the interface between Os$_3$Ni and a-HfSiO$_4$, with 7 O/nm² at the interface was studied in ML-r2SCAN (remark: a learned potential made the glass), where its unrelaxed work of separation equals 0.98 J/m².
amorphous SiO2/HfO2 with an oxide layer of 75% Tb and 25% Tl was studied in ML-r2SCAN (remark: a learned potential made the glass; this method failed a lab check; the HfO2 is largely crystalline), where its threshold shift equals -0.610 V.